Surrogate-model predictions for real and hypothetical materials (not simulated directly)

Compound & Space group & Method & Remark & Result \\
\hline
Ra3S2Br3O4F7 & P4/nmm & ML-r²SCAN+rVV10 shifted to the HSE06 gap & - & predicted onset energy in excess of the band gap Eg 0.311 eV \\
SnHBiO3 & Cc, #9 & ML-r²SCAN+rVV10 & - & single-crystal elastic constant C13 28 GPa \\
Ta3V & I4/mmm, #139 & ML-r²SCAN & - & λ at the reflectance dip 488 nm \\
LaAlB4 & Pbam, #55 & ML-r²SCAN & - & vt 5.22 km s⁻¹ \\
YAu3 & Pm-3m & ML-r²SCAN & probably metallic, and in good metals electrons carry most of the heat & minimum lattice contribution to the thermal conductivity 0.429 W/(m K) \\
HfWCo & Imma, #74 & ML-r²SCAN & - & reflectance (λ = 550 nm) 58.5 % \\
Ca5MgFe4(CS2)2(CS3)12 & P1 & ML-r²SCAN+U & - & net magnetization 0.017 μ_B/atom \\
ZnNi3B4S10 & P1, #1 & ML-r²SCAN+U & - & normalized volume derivative of the magnetic moment, (V/M)(dM/dV) 0.57 \\